ZrSe15O32 (space group Cm); ML-HSE06+D3; ΔHf: -0.8 eV atom⁻¹
a-Zr67C33; ML-DFT-r2SCAN (remark: a learned potential made the glass; the modulus is about 15% above a fully relaxed glass's); modulus of elasticity in tension: 124 GPa
amorphous Nb61Si39 oxynitride with 8% N; ML-DFT-r2SCAN (remark: a learned potential made the glass); static relative permittivity: 13
Pt5GaIn3Zn7Sr (space group Pmmn); ML-DFT-r2SCAN; bulk resistivity at room temperature: 20 μΩ·cm
polar orthorhombic hafnia-structured ZrO2(210)–Al3Sc(111) interface; ML-r2SCAN+rVV10 with HSE06 band edges; n-type Schottky barrier height: 1.4 eV
BaLu2S4 (space group Pnma); ML-DFT-r2SCAN; conduction-band effective mass: 0.5 m_0
Co2MnSi(110) (Fm-3m) on a ZrO2(100) (P42/nmc) substrate; ML-r2SCAN+rVV10 with HSE06 band edges (remark: this method failed a lab check); n-type Schottky barrier height: 1.9 eV
NbIn14Te14 (space group P-1); ML-r2SCAN+rVV10; incompressibility: 32 GPa